Output of a DFT surrogate for materials that may not exist

compound & method & remark & predicted gap without tail states [eV] \\
\hline
Ga9Sb20Se71 glass & ML-HSE & a learned potential made the glass & 1.52 \\